Rough figures, taken from calculations and perturbed at random

According to approximate HSE, a C–C defect pair (CS–CS) in 2H-tungsten(IV) sulfide has a binding energy (positive if they attract) (C_S(-1) + C_S(-1) → C_S–C_S(-2)) of 0.12 eV.
At the approximate HSE level, Mo on Ga's site in β-Ga2O3 [C2/m] shows a transition level above valence band (+2/+1) of 2.05 eV.